Estimates for ideal, clean interfaces

1. Pm-3m RuAl(100) on Pnma ThSe2(101): surrogate r2SCAN+rVV10 (remark: this method failed a lab check: work of separation) work of separation 2.85 J/m²
2. HfRu(110) [Pm-3m]/ZrGe2(010) [Cmcm]: surrogate r2SCAN+rVV10 work of separation 3.81 J/m²
3. Pnma PtGe(001) on P63/mmc Hf(10-10): surrogate r2SCAN+rVV10 work of separation 3.88 J/m²
4. Nb(110) [Im-3m]/AlP(110) [F-43m]: surrogate r2SCAN+rVV10 (remark: this method failed a lab check: work of separation) work of separation 2.71 J/m²
5. ZnO(10-10) [P63mc]/LaBO3(101) [Pnma]: surrogate r2SCAN+rVV10 work of separation 1.09 J/m²
6. Fm-3m Ag(110) on R-3m MoB2(10-11): surrogate r2SCAN+rVV10 work of separation 2.46 J/m²
7. P42/mnm MoO2(100) on P42/nmc ZrO2(001): surrogate r2SCAN+rVV10 (remark: this method failed a lab check: work of separation) work of separation 0.59 J/m²
8. F-43m CdS(110) on Ibam SiSe2(010): surrogate r2SCAN+rVV10 work of separation 0.19 J/m²
9. LaSe(100) [Fm-3m]/Pm(0001) [P63/mmc]: surrogate r2SCAN+rVV10 work of separation 1.4 J/m²
10. Bi4Se3(0001) [R-3m]/HfGe2(010) [Cmcm]: surrogate r2SCAN+rVV10 work of separation 1.1 J/m²
11. YIr2(100) [Fd-3m]/Nb3Sn(111) [Pm-3n]: surrogate r2SCAN+rVV10 work of separation 4.36 J/m²
12. P-3m1 MgI2(01-11) on Pnma BaBr2(001): surrogate r2SCAN+rVV10 work of separation 0.29 J/m²
13. Ibam SiS2(110) on Fm-3m K2SiF6(110): surrogate r2SCAN+rVV10 work of separation 0.22 J/m²
14. Y3TaO7(010) [C2221]/RbBr(100) [Fm-3m]: surrogate r2SCAN+rVV10 work of separation 0.49 J/m²
15. Pnma Pt2Ge3(100) on P-3m1 CaI2(0001): surrogate r2SCAN+rVV10 (remark: this method failed a lab check: work of separation) work of separation 0.29 J/m²
16. P63/mmc Mo2GaC(0001) on I4/mmm Ca4P2O(001): surrogate r2SCAN+rVV10 (remark: this method failed a lab check: work of separation) work of separation 1.95 J/m²
17. F-43m AlSb(110) on F-43m BN(110): surrogate r2SCAN+rVV10 work of separation 0.53 J/m²
18. LuPd(100) [Pm-3m]/Sr3Ti2O7(001) [I4/mmm]: surrogate r2SCAN+rVV10 (remark: this method failed a lab check: work of separation) work of separation 1.81 J/m²
19. Pd3S(001) [Cmcm]/TiW(111) [Fd-3m] [bcc (111)]: surrogate r2SCAN+rVV10 work of separation 5.07 J/m²
20. SnF3(100) [Fm-3m]/MgO(100) [Fm-3m]: surrogate r2SCAN+rVV10 work of separation 0.47 J/m²
21. Sb2Se3(100) [Pnma]/BeTe(110) [F-43m]: surrogate r2SCAN+rVV10 work of separation 0.28 J/m²
22. LaGa2(10-11) [P6/mmm]/BiTi8O7(010) [Cmmm]: surrogate r2SCAN+rVV10 work of separation 1.61 J/m²
23. Pnma IrSi(101) on Fm-3m LaP(100): surrogate r2SCAN+rVV10 (remark: this method failed a lab check: work of separation) work of separation 1.83 J/m²
24. Ba2CaWO6(110) [I4/m]/PbSe(100) [Fm-3m]: surrogate r2SCAN+rVV10 work of separation 1.02 J/m²
25. Pm-3m TbMg(110) on P213 CoSi(110): surrogate r2SCAN+rVV10 work of separation 2.88 J/m²
26. NbGa3(101) [I4/mmm]/Li3P(0001) [P63/mmc]: surrogate r2SCAN+rVV10 (remark: this method failed a lab check: work of separation) work of separation 1.34 J/m²
27. P63/mmc Ti(0001) on Pbcn MgNb2O6(010): surrogate r2SCAN+rVV10 (remark: this method failed a lab check: work of separation) work of separation 3.18 J/m²
28. Ti(10-10) [P63/mmc]/ZrH2(101) [I4/mmm]: surrogate r2SCAN+rVV10 work of separation 3.17 J/m²
29. P42/mnm MoO2(100) on Fm-3m LiF(100): surrogate r2SCAN+rVV10 (remark: this method failed a lab check: work of separation) work of separation 0.17 J/m²
30. VRh3(100) [Pm-3m]/NaInS2(10-14) [R-3m]: surrogate r2SCAN+rVV10 (remark: this method failed a lab check: work of separation) work of separation 2.22 J/m²
31. Mo(110) [Im-3m]/Bi2TeO6(010) [Cmce]: surrogate r2SCAN+rVV10 (remark: this method failed a lab check: work of separation) work of separation 3.51 J/m²
32. Ti3O(0001) [P-31c]/TaMoN(001) [P4/nmm]: surrogate r2SCAN+rVV10 work of separation 3.39 J/m²